ML-r2SCAN+rVV10 gives monoclinic AgCuIn2Se4 (C2) an imaginary dielectric function ε2 (interband only) at 2 eV of 4.06.